Estimates from a network trained on simulations (not first-principles results)

We ran ML-r2SCAN+rVV10 on 59Al2O3·26.2MgO·4.9Ga2O3·9.8WO3 glass (remark: a learned potential made the glass) and found that its tensile modulus is 136 GPa. When In0.625Ga0.375Sb/In0.3125Ga0.6875As0.3125Sb0.6875 on InP(001) is calculated with ML-HSE06 + SOC (remark: this method failed a lab check), the valence band step from In0.3125Ga0.6875As0.3125Sb0.6875 to In0.625Ga0.375Sb is 0.36 eV. When Li on Sr's site in SrWO4 (P4/nbm) is calculated with ML-r2SCAN with HSE06 band edges (remark: further charges may be stable), the acceptor ionization energy (0/-1) is 1.32 eV. We ran ML-r2SCAN with HSE06's shift on 63.9SiO2·18.3Nb2O5·17.8GeO2 glass (remark: a learned potential made the glass; this method failed a lab check) and found that its estimated Eg (Tauc) is 4.80 eV. When In0.75Ga0.25P/Al0.6875Ga0.3125As0.75Sb0.25 on InAs(001) is calculated with ML-HSE06 + SOC (remark: this method failed a lab check), the valence band step from Al0.6875Ga0.3125As0.75Sb0.25 to In0.75Ga0.25P is -0.26 eV. When Co2FeAl (110) on Sr4P2O (101), lattice match 3 is calculated with ML-r2SCAN+rVV10 with HSE06 band edges (remark: this method failed a lab check), the Schottky barrier Φn is 0.57 eV. When tetragonal K2Na6PdGa intermetallic (P4/nmm, No. 129) is calculated with ML-r2SCAN meta-GGA, the estimated band gap Eg is 0.00 eV. We ran ML-r2SCAN meta-GGA on trigonal Mg2Ti3Zn7Ag6 intermetallic (P-31m, No. 162) and found that its unscreened plasma frequency is 3.03 eV.